Q: What does ML-r²SCAN with HSE06's shift give for amorphous Ti47Hf29Al24 oxide (remark: a learned potential made the glass; this method failed a lab check)?
A: The predicted Tauc-plot optical bandgap is 4.21 eV.

Q: What does ML-r²SCAN with HSE06's shift give for amorphous Nb47Co42Zr11 oxide (remark: a learned potential made the glass; this method failed a lab check)?
A: The predicted Tauc-plot optical bandgap is 4.06 eV.

Q: What does ML-r²SCAN with HSE06's shift give for melt-quenched amorphous Te-Sn-Ge (20 at.% Sn and 5 at.% Ge, balance Te) (remark: a learned potential made the glass; this method failed a lab check)?
A: The predicted Tauc-plot optical bandgap is 0.30 eV.

Q: What does ML-r²SCAN with HSE06's shift give for amorphous Sn50Ga24Si19Al7 oxide (remark: a learned potential made the glass; this method failed a lab check)?
A: The predicted Tauc-plot optical bandgap is 2.97 eV.